Every entry in this file is a machine-learned estimate of what the listed functional would return, not a calculated or measured result. Some random noise has been added.

The value we adopt for the ML-predicted HSE06 complex binding energy for neutral pair from neutral constituents (positive = bound) of P on O's site next to interstitial C in alpha-SnO (P4/nmm) is 0.99 eV.
For reference, the ML-predicted HSE06 association energy for neutral pair from neutral constituents (positive = bound) for the Ru_La-V_O associate in A-lanthana is 1.41 eV.
Density functional theory with ML-predicted HSE06 puts the binding energy for neutral pair from neutral constituents (positive = bound) for V_C–Na_i in 3C-silicon carbide at 3.1 eV.
With ML-predicted HSE06, the association energy for neutral pair from neutral constituents (energy cost of separating the pair) for a pair made of interstitial Au and Te substituting for N (Au_i–Te_N) in GaN is 2.0 eV.
